Estimates for ideal, clean interfaces

When the Al(111)/Sc₂O₃(110) (bixbyite structure) interface is calculated with estimated r²SCAN+rVV10 (remark: this method failed a lab check: a work of adhesion's change between two substrates), the ideal work of separation (W_sep) is 1.2 J/m2.
When a ZnF₂(110)/CaH₂(001) junction is calculated with estimated r²SCAN+rVV10, the separation work is 1.1 J/m2.